Estimates, from a fitted model

compound | ML-estimated thermal conductivity [W/mK]
LaCu0.4Te1.8Se0.2, 0.84
Be0.7Hg0.3Se, 1.93
CoGd3O6, 2.86
NaNdO6Ti2, 1.95
CeSi12Zn4, 9.3
AgO2Sb (#62), 1.17
Ge2NaSb3, 3.39
RbReS4, 1.65
ZnSO3·Li2O, 2.20
F3Fe2N, 3.46
Hf2K2Se7, 1.15
CrInS3, 2.02
NbNd3S7, 0.78
CrSbSe4 (C2/m), 1.60
LaAgTi2O6, 1.51
Cu3SiP7, 3.88
Ba5In2Sb6, 0.84
GeSe3Si, 1.64
CuF (#216), 2.11
Br9Ce2Cs3, 0.56
Y2MgSi2, 15.7
CdMgTe2, 2.53
As1.98P0.02O3 (#114), 1.92
Ag5BiC6S8, 0.62
CeFeSb2, 3.31
Ca5In4Sb6, 1.78
Cl3Co, 1.89
Br2Ge4H9Si, 2.11
HI3K2, 0.75
CaO4SiZn, 2.60
Ho1.98Ni0.02S3 (Ia-3), 2.88
Zr0.87Ti0.13O2, 3.35